## Ga3Al2Y3N8 [I-42m, tetragonal]
ML-r2SCAN meta-GGA results
me* along c: 0.55 m₀

## Pd3SiGa4 [C2/m, monoclinic]
ML-r2SCAN meta-GGA results
ρ0 × λ: 13.1 ×10⁻¹⁶ Ω m²

## C12H10Cu2O11S2 [Imm2, orthorhombic]
ML-r²SCAN+rVV10 results
spacing of the two lowest conduction bands in the spin channel of the CBM: 0.03 eV

## ErCsO2 [R-3m, rhombohedral], temp. 300 K
ML-r2SCAN meta-GGA results
lattice contribution to the thermal conductivity: 7.4 W/m·K